Estimates, from a fitted model

Columns: ML-estimated Debye characteristic temperature [K]; ML-estimated volume per atom [Å³]; ML-estimated coefficient of thermal expansion [10⁻⁶/K]; ML-estimated thermal conductivity k [W/(m K)]
SmSi₂Ga₂, 334, 20, 11.9, 29.1
intermetallic Mg₅Ni₂, 389, 18.1, 18.9, 46.5
scandium titanium oxide Sc₆Ti₂O (#164), 392, 19.9, 11.3, 4.72
intermetallic EuOs₂In₂, 214, 21, 10.7, 12.9
intermetallic SrGa₁₂Pt₄, 230, 17.9, 13.2, 14.5
terbium holmium sulfide TbHoS, 256, 25, 11.6, 9.7
BaPPd, 240, 24, 13.9, 11.7
Mo₆SnNbTi₂Pr, 331, 17.8, 8.0, 11.5
intermetallic Pt₃Sn₂, 235, 18.6, 9.9, 22.7
titanium iron osmium boride Ti₂FeOs₅B₂, 415, 12.4, 7.0, 15.6
terbium platinum germanide Tb₂Pt₃Ge₅, 270, 18.2, 12.0, 8.4
intermetallic Zr₂Fe₀.₄₆Ni₀.₅₄, 232, 18.7, 11.7, 6.5
intermetallic Nb₅GaAl₂, 394, 17.0, 8.8, 14.9
La4AlAu3O12, 326, 14.1, 9.5, 2.11
vanadium lithium arsenide VLiAs, 353, 15.4, 17.1, 5.7
Ta0.162Pd0.648CoSb, 292, 17.0, 11.4, 8.9
LaCoP0.75As0.25O, 363, 16.6, 12.2, 5.9
CsF12Fe3Zn, 334, 14.3, 14.5, 2.10
POs₂, 358, 13.5, 7.1, 17.1
intermetallic YPd₂In (#225), 238, 19.0, 15.6, 26.6
Nb5In2Al, 312, 18.3, 9.1, 12.4
palladium rhenium germanide PdReGe, 268, 14.7, 10.1, 6.4
Ti₂Ca₂Sb₂OF₂, 284, 18.4, 17.4, 1.74
intermetallic In₂Ir, 242, 20, 11.5, 26.4